Task: estimate the ML-r2SCAN+rVV10 result for K2NiSe2 (space group Immm).
Answer: vib. free energy (100 K) 20.4 meV/atom

Task: estimate the ML-r2SCAN+rVV10 result for RbNaSnBr6 (space group P312).
Answer: ab-plane hole mass 10.0 m_0

Q: What does ML-r²SCAN give for orthorhombic MgZn14Ag8Mo (space group C222)?
A: The stiffness coefficient c33 is 144 GPa.

Task: estimate the ML-r²SCAN result for La23Mg4Rh7 (space group P63mc).
Answer: free-carrier plasma energy without interband screening 1.35 eV

Q: What does ML-r²SCAN give for Sc2Mg2Ni (space group I4/mmm)?
A: The imaginary part of the interband dielectric function at 3 eV is 10.2.

Task: estimate the ML-r2SCAN with HSE06 band edges result for a native O interstitial in orthorhombic LuInO3 (space group Pnma) (in the growth environment that most promotes this defect) (remark: further charges may be stable).
Answer: formation energy at the VBM for charge state -1 5.13 eV

Q: What does ML-r²SCAN give for hexagonal Mg6Be2Ag16B9Pt3 (space group P6_3/mmc)?
A: The imaginary part of the interband dielectric function at 0.75 eV is 58.

Q: What does ML-r²SCAN give for trigonal Na2FeTe2F (space group P-3m1)?
A: The intensity reflection coefficient at 550 nm is 31.6 %.